ML estimates for materials that may not exist (not simulated directly).

ML-r2SCAN gives monoclinic Ag2RbSe2 (Cm) an E_form of -0.52 eV atom⁻¹.